ML-r2SCAN with HSE06 band edges gives a lanthanum-on-strontium substitution in O2 S1 Se1 Sr2 Zn2 in P3m1, trigonal (in the growth limit that most favours this defect) (remark: further charges may be stable) a ΔE_f(q = -1) with the Fermi energy at the VBM of 4.9 eV.

ML-r2SCAN with HSE06 band edges gives Be vacancy in HgBeTe2 in I-42d (in the growth that favours it most) (remark: further charges may be stable) a ΔE_f(q = -1) with the Fermi energy at the VBM of 1.6 eV.